At the ML-r2SCAN with hybrid band edges level, amorphous La0.9Tm0.1O1.5 on a GaN substrate (remark: a learned potential made the glass; this method failed a lab check; 4f levels left out) shows a conduction band discontinuity (insulator relative to the semiconductor) of 1.7 eV.
At the ML-r2SCAN with hybrid band edges level, amorphous Zr0.6Sc0.4O1.1N0.47 on monolayer WS2 (remark: a learned potential made the glass; this method failed a lab check) shows a conduction band discontinuity (insulator relative to the semiconductor) of 1.5 eV.